ML-DFT (r2SCAN) gives orthorhombic TiB₂O₅ in Pbcn a predicted E_g (direct) of 3.10 eV.

ML-DFT (r2SCAN) gives Cu6NbVS8 in P-4m2 a max. shear d coefficient of 5.1 pC/N.

ML-r²SCAN+U predicts that monoclinic VZrBa₂O₆ in P2₁/c has a shear wave velocity of 3.78 km/s.

ML-r²SCAN+rVV10 gives monoclinic GeOF₂ in C2/m a valence band DOS mass of 13.2 m0.

ML-r²SCAN+rVV10 with HSE06 band edges predicts that ZrTe(10-10) on SiSe₂(110) (remark: this method failed a lab check) has a p-type SBH of 1.53 eV.

ML-DFT (r2SCAN) predicts that ScC2 in I4/mmm has a C13 of 50 GPa.

ML-r²SCAN+rVV10 shifted to the HSE06 gap predicts that monoclinic DyTlCl₄ in C2/c (remark: 4f levels left out) has a predicted onset–gap separation (E_onset − E_gap) of 0.264 eV.

ML-r²SCAN+rVV10 with HSE06 band edges predicts that a CaO(100)/Rb₃AuO(100) heterostructure has an E_c(film) - E_c(substrate) of 3.02 eV.

ML-DFT (r2SCAN) gives rhombohedral Li₂CuSi₃In₃ in R-3 an optical reflectivity R at 650 nm of 54.0 %.

ML-r²SCAN+U predicts that Cd2TaMoO6 in C2/m has an electron effective mass along [001] of 0.37 m0.

ML-DFT (r2SCAN) gives orthorhombic Pt₁₄Ir₂Sn₇Y₂La₁₀ in Pmn2₁ a ħω_p (max) of 3.21 eV.

ML-DFT (r2SCAN) gives tetragonal Pt₃RhNi₄ in P4mm a resistivity–mean free path product along the worst axis of 10.8 ×10⁻¹⁶ Ω m².

ML-r²SCAN+U shifted to the HSE06 gap gives VSb(SO4)2 in P21/m a birefringence (λ = 589 nm) of 0.104.

ML-DD-RSH-CAM predicts that V_I in cubic IrITe in P2₁3 (remark: further charges may be stable) has a (0/-) defect level below the bottom of the conduction band of 0.52 eV.

ML-r²SCAN+rVV10 gives Rb2Na2TcAg5Br16 in P4/mmm a density of 4.82 g/cc.

ML-DFT (r2SCAN) gives monoclinic TaPd₄ in C2/c a Poisson ratio of 0.356.